1. a-Si0.64Hf0.22Y0.14O1.526N0.269: ML-r²SCAN+rVV10 (remark: a learned potential made the glass) ρ 4.4 g/cm3
2. a-Si0.71Sc0.23Al0.06O0.571N0.856: ML-r²SCAN+rVV10 (remark: a learned potential made the glass) ρ 3.1 g/cm3
3. amorphous Zn66P23Lu11: ML-r²SCAN (remark: a learned potential made the glass) ρ 6.9 g/cm3
4. Fe80Nb10B10 metallic glass (at.%): ML-r²SCAN (remark: a learned potential made the glass) ρ 7.7 g/cm3
5. amorphous Ti45P40Si9Zr6 oxide: ML-r²SCAN+rVV10 (remark: a learned potential made the glass) ρ 3.1 g/cm3
6. a-(Nb2O5)0.52(B2O3)0.48: ML-r²SCAN+rVV10 (remark: a learned potential made the glass) ρ 3.4 g/cm3
7. a-Si28Sb25Se47: ML-r²SCAN+rVV10 (remark: a learned potential made the glass) ρ 4.1 g/cm3
8. a-As12Sb54Te26S8: ML-r²SCAN+rVV10 (remark: a learned potential made the glass) ρ 5.8 g/cm3